Within ML-r²SCAN, a-GeO2-Al2O3-SrO (29 mol% Al2O3 and 9 mol% SrO, balance GeO2) (remark: a learned potential made the glass) is found to have an estimated electronic band gap taking tail states into account of 3.71 eV.

the (031) Ca2Hg2SeO3 surface (space group Pmmm) was studied in ML-r²SCAN, where its IP equals 5.07 eV.

Within ML-r2SCAN+rVV10 with HSE06 band edges, Ge on P's site in BaSrCaP2 (space group Fmmm) (remark: further charges may be stable) is found to have a (0/−1) level relative to the valence band maximum of 0.79 eV.

Within ML-r²SCAN, Ac4SnS3 (space group I4/mmm) is found to have a modulus of rigidity of 36.1 GPa.

the (001) Pd29Be3Ge4 surface (space group Cm) was studied in ML-r²SCAN, where its adsorption energy E_ads of Cl at the r2SCAN level equals -1.05 eV.

Within ML-HSE, the Tm_Zn defect in CuZnGaS3 (space group I4mm) (remark: further charges may be stable; 4f levels left out) is found to have a (+1/0) level relative to the valence band maximum of 1.87 eV.

Within ML-HSE, KCa2BiO4 (space group P2/m) is found to have an estimated band gap E_g of 2.75 eV.

a-Al0.85Si0.1B0.05O0.62N0.62 was studied in ML-r2SCAN+rVV10 (remark: a learned potential made the glass), where its ΔE_f equals -2.17 eV per atom.

The (0001) surface of CaAg3Zn8 (space group P3m1) was studied in ML-r²SCAN, where its work function equals 3.78 eV.

a W3Ni gate electrode on a-Al2O3 was studied in ML-r²SCAN (remark: a learned potential made the glass), where its work per unit area to separate the interface without relaxation equals 2.23 J/m^2.

Within ML-r2SCAN with HSE06 band edges, the N_O defect in ordered Hf0.5Ti0.5O2 (space group P2/c) (in the growth that favours it most) (remark: further charges may be stable) is found to have a formation energy (E_F = E_g/2) of 1.95 eV.

Within ML-RPBE, the (100) surface of CuAg4BiPd2 (space group P-43m) is found to have a DFT-RPBE adsorption energy E_ads of H of 0.12 eV.

TaVNiB2 (space group Imm2) was studied in ML-r²SCAN, where its modulus of rigidity equals 200 GPa.

Fm-3m Pt(111) on Fm-3m NaH(100) was studied in ML-r2SCAN+rVV10 (remark: this method failed a lab check), where its work of separation per unit area equals 1.47 J/m^2.

the junction between Zn0.4375Cd0.5625Se and CdS0.125Se0.875 (substrate: GaSb(110)) was studied in ML-HSE06 with spin–orbit coupling (remark: this method failed a lab check), where its valence band offset ΔE_v (positive if lower in CdS0.125Se0.875) equals 0.11 eV.

Within ML-HSE, the O_F defect in BaGa(BO3)F2 (space group P63/m) (remark: further charges may be stable) is found to have a (0/−1) level relative to the valence band maximum of 2.71 eV.